ML estimates for possibly hypothetical materials

We ran ML-r²SCAN on Na4RaSn2Se6 (space group C2, #5) and found that its hole effective mass mh* is 2.32 mₑ.
We ran ML-r²SCAN on Ba2Sr(ScO3)2 (space group C2/m) and found that its hole effective mass mh* is 1.94 mₑ.
We ran ML-r²SCAN on Ca2Hf2Zn2SiGeO12 (space group P4/mmm, #123) and found that its hole effective mass mh* is 2.16 mₑ.
We ran ML-r²SCAN+rVV10 on BaGd2Se4 (space group Pnma) and found that its hole effective mass mh* is 0.86 mₑ.
We ran ML-r²SCAN+rVV10 on Rb3OF (space group P21/m) and found that its hole effective mass mh* is 6.5 mₑ.
We ran ML-r²SCAN on Na3LiPu2O6 (space group C2/m) and found that its hole effective mass mh* is 13.7 mₑ.
We ran ML-r²SCAN on barium zinc oxysulfide (space group C2/m, #12) and found that its hole effective mass mh* is 1.14 mₑ.
We ran ML-r²SCAN+rVV10 on C14H22As2Sn (space group Cmcm) and found that its hole effective mass mh* is 2.35 mₑ.
We ran ML-r²SCAN on Zr3Sn3O7F8 (space group P4/mmm, #123) and found that its hole effective mass mh* is 1.17 mₑ.
We ran ML-r²SCAN on NaLiSiAs2 (space group Immm, #71) and found that its hole effective mass mh* is 0.63 mₑ.
When Tl2Pb3I8 (space group C2/m, #12) is calculated with ML-r²SCAN+rVV10, the hole effective mass mh* is 1.06 mₑ.
When MnV(P2O7)2 (space group P1) is calculated with ML-r²SCAN+U, the hole effective mass mh* is 7.9 mₑ.
We ran ML-r²SCAN on BeAl2B28 (space group P1, #1) and found that its hole effective mass mh* is 1.01 mₑ.
We ran ML-r²SCAN on Ba3Sr9Ga8Mo4O36 (space group Fmm2) and found that its hole effective mass mh* is 2.09 mₑ.
When Li3ScCo2O6 (space group C2/m, #12) is calculated with ML-r²SCAN, the hole effective mass mh* is 5.7 mₑ.
When Cs3NiH5 (space group P4/mbm, #127) is calculated with ML-r²SCAN, the hole effective mass mh* is 4.5 mₑ.
When ZnCdTeSe (space group I41cd) is calculated with ML-r²SCAN+rVV10, the hole effective mass mh* is 0.52 mₑ.
We ran ML-r²SCAN+rVV10 on double perovskite Cs2NaHoCl6 and found that its hole effective mass mh* is 2.36 mₑ.
We ran ML-r²SCAN on SrSO3 (space group P21/m) and found that its hole effective mass mh* is 2.31 mₑ.
We ran ML-r²SCAN+rVV10 on ZrSnF6 (space group C2/m, #12) and found that its hole effective mass mh* is 1.15 mₑ.
When YCdInSe4 (space group Imma, #74) is calculated with ML-r²SCAN+rVV10, the hole effective mass mh* is 0.85 mₑ.
When La4FeAl3O12 (space group R-3c, #167) is calculated with ML-r²SCAN+U, the hole effective mass mh* is 3.2 mₑ.
We ran ML-r²SCAN+U on Na2InMoO6 (space group Cm) and found that its hole effective mass mh* is 7.7 mₑ.
We ran ML-r²SCAN+rVV10 on Cs2LiTaS4 (space group P-1) and found that its hole effective mass mh* is 3.11 mₑ.
When LiNiAlO4 (space group P4_122, #91) is calculated with ML-r²SCAN+U, the hole effective mass mh* is 4.0 mₑ.
When K2AuSbS4 (space group Pbcm, #57) is calculated with ML-r²SCAN+rVV10, the hole effective mass mh* is 1.46 mₑ.
We ran ML-r²SCAN+rVV10 on LiAl2Ga2CuSe3S4 (space group R3m, #160) and found that its hole effective mass mh* is 1.23 mₑ.
When DyTeBr (space group Pmmn, #59) is calculated with ML-r²SCAN+rVV10, the hole effective mass mh* is 0.46 mₑ.
When AgAsS2 (space group C2/c, #15) is calculated with ML-r²SCAN, the hole effective mass mh* is 1.30 mₑ.
When Tl3Pb2UTe6 (space group C2/m, #12) is calculated with ML-r²SCAN+rVV10, the hole effective mass mh* is 0.57 mₑ.
When Na4(AsO4)(OH) (space group Pnma) is calculated with ML-r²SCAN, the hole effective mass mh* is 18.0 mₑ.
We ran ML-r²SCAN+rVV10 on MgHgF4 (space group Cmc2_1, #36) and found that its hole effective mass mh* is 5.2 mₑ.